Neural-network predictions (not calculations)

[ML-r²SCAN] Cu₃NiLa₂ (space group No. 25): bare plasma frequency ωpl = 4.24 eV
[ML-r²SCAN] La₂SeS₂ (space group No. 62): electronic contribution to the dielectric constant = 6.98
[an ML model of a dielectric-dependent hybrid+SOC] junction between β-Y₂S₃ and β-Ga₀.₇₅Al₁.₂₅O₃ on β-Al₁.₂₅Ga₀.₇₅O₃(001) (remark: this method failed a lab check): barrier height for electrons going from β-Y₂S₃ to β-Al₁.₂₅Ga₀.₇₅O₃ = 1.27 eV
[ML-r2SCAN+rVV10] ZrFr₂S₄ (space group No. 12): conduction-band effective mass = 1.54 mₑ
[ML-r2SCAN+rVV10 with HSE06 band edges] hexagonal C(0001) on top of tetragonal BPO₄(100) (remark: this method failed a lab check): n-type SBH = 1.66 eV
[ML-r2SCAN+rVV10] bilayer MgRh2S4 (group 186) (remark: this method failed a lab check): separation work = 0.378 J m-2
[ML-r²SCAN] Sn₂Ga₄In₆Sc₃Sr₈ (space group No. 156): shear modulus G = 28.5 GPa
[ML-r2SCAN+rVV10] hexagonal MoP(0001) on top of cubic LaN(100) (remark: this method failed a lab check): interface separation energy = 2.65 J m-2
[ML-r²SCAN] amorphous Si40B27H33 at 2.530 g/cm³ (remark: a learned potential made the glass): static dielectric constant ε0 = 17.2
[ML-r2SCAN+rVV10] Sn₂BiNaTe₄ (space group No. 123), neutral Sn-site vacancy, Sn-rich chemical potentials: energy of formation = 0.33 eV
[ML-r²SCAN] Mn₄Te₅ (space group No. 87), (123) facet: E_surf = 0.31 J m-2
[ML-r²SCAN] RuLiGe (space group No. 63), neutral Ge-site vacancy, Ge-rich chemical potentials: energy of formation = 2.73 eV